Surrogate-model predictions

Q: What does ML-HSE06 give for interstitial Li next to interstitial Na in monoclinic HfO2?
A: The neutral binding energy is 0.74 eV.

Task: estimate the ML-predicted HSE06 result for the Fe interstitial as a nearest neighbour of an extra Fe atom between lattice sites in sapphire (Al2O3).
Answer: E_B (neutral) 0.66 eV